A fitted model's guesses for real and hypothetical materials.

ML-r2SCAN+rVV10 run on RuO2(110) contact to MoSe2 monolayer finished: unrelaxed W_sep = 0.4 J/m2
ML-r2SCAN+rVV10 run on Cu(100) contact to PdSe2 monolayer finished: unrelaxed W_sep = 2.0 J/m2
ML-r2SCAN+rVV10 run on Cu(100) contact to ZrS3 monolayer finished: unrelaxed W_sep = 2.1 J/m2
ML-r2SCAN+rVV10 run on Zn(10-10) contact to GeSe monolayer finished: unrelaxed W_sep = 0.6 J/m2
ML-r2SCAN+rVV10 run on RuO2(110) contact to α-In2Se3 monolayer (tetrahedral In down) finished: unrelaxed W_sep = 0.4 J/m2
ML-r2SCAN+rVV10 run on W(111) contact to SnS2 monolayer finished: unrelaxed W_sep = 7.8 J/m2
ML-r2SCAN+rVV10 run on monolayer WSi2N4 on RuO2(110) finished: unrelaxed W_sep = 0.4 J/m2
ML-r2SCAN+rVV10 run on TaN(110) contact to HfSe2 monolayer finished: unrelaxed W_sep = 1.6 J/m2
ML-r2SCAN+rVV10 run on Os(10-10) contact to Bi2Te3 monolayer finished: unrelaxed W_sep = 3.2 J/m2
ML-r2SCAN+rVV10 run on monolayer ZrNCl on 1T-TaSe2 finished: unrelaxed W_sep = 0.2 J/m2
ML-r2SCAN+rVV10 run on monolayer WSi2N4 on As(01-12) finished: unrelaxed W_sep = 0.3 J/m2
ML-r2SCAN+rVV10 run on monolayer PdSe2 on MoSi2(110) finished: unrelaxed W_sep = 2.1 J/m2
ML-r2SCAN+rVV10 run on Mo(100) contact to MoTe2 monolayer finished: unrelaxed W_sep = 2.1 J/m2
ML-r2SCAN+rVV10 run on Pb(111) contact to InSe monolayer finished: unrelaxed W_sep = 0.4 J/m2
ML-r2SCAN+rVV10 run on TiN(110) contact to SnSe2 monolayer finished: unrelaxed W_sep = 3.5 J/m2
ML-r2SCAN+rVV10 run on Ru(0001) contact to h-BN monolayer finished: unrelaxed W_sep = 0.5 J/m2
ML-r2SCAN+rVV10 run on Sb(01-12) contact to ZrSe2 monolayer finished: unrelaxed W_sep = 0.4 J/m2
ML-r2SCAN+rVV10 run on monolayer HfSe2 on TaS2 finished: unrelaxed W_sep = 0.3 J/m2
ML-r2SCAN+rVV10 run on Bi(01-12) contact to h-BN monolayer finished: unrelaxed W_sep = 0.3 J/m2
ML-r2SCAN+rVV10 run on monolayer GeS on Ir(100) finished: unrelaxed W_sep = 3.5 J/m2
ML-r2SCAN+rVV10 run on Pt(111) contact to MoSi2N4 monolayer finished: unrelaxed W_sep = 0.5 J/m2
ML-r2SCAN+rVV10 run on TiS2 contact to MoSSe monolayer (Se side down) finished: unrelaxed W_sep = 0.3 J/m2
ML-r2SCAN+rVV10 run on Zr(10-10) contact to GaTe monolayer finished: unrelaxed W_sep = 4.3 J/m2
ML-r2SCAN+rVV10 run on IrO2(110) contact to HfS2 monolayer finished: unrelaxed W_sep = 0.3 J/m2
ML-r2SCAN+rVV10 run on monolayer PtS2 on AuAl2(111) finished: unrelaxed W_sep = 1.1 J/m2
ML-r2SCAN+rVV10 run on TaC(100) contact to MoSi2N4 monolayer finished: unrelaxed W_sep = 0.5 J/m2
ML-r2SCAN+rVV10 run on monolayer Sb2Te3 on PtTe finished: unrelaxed W_sep = 0.3 J/m2
ML-r2SCAN+rVV10 run on Pd(111) contact to PdSe2 monolayer finished: unrelaxed W_sep = 1.8 J/m2
ML-r2SCAN+rVV10 run on monolayer Bi2Te3 on Fe(110) finished: unrelaxed W_sep = 2.3 J/m2
ML-r2SCAN+rVV10 run on Bi(01-12) contact to SnS2 monolayer finished: unrelaxed W_sep = 0.3 J/m2
ML-r2SCAN+rVV10 run on monolayer ZrS2 on NiSi2(110) finished: unrelaxed W_sep = 0.4 J/m2
ML-r2SCAN+rVV10 run on monolayer PtS2 on TiC(100) finished: unrelaxed W_sep = 0.7 J/m2